Estimated by a model fitted to DFT

{"formula": "Y2C3 (100) (I-43d) covered by NbGa3 (001) (I4/mmm)", "xc": "estimated r2SCAN+rVV10", "work of separation [J/m²]": 2.1}
{"formula": "I4/mcm Fe2B(211) on Cmc21 BaMgF4(010)", "xc": "estimated r2SCAN+rVV10", "remark": "this method failed a lab check: work of separation", "work of separation [J/m²]": 0.4}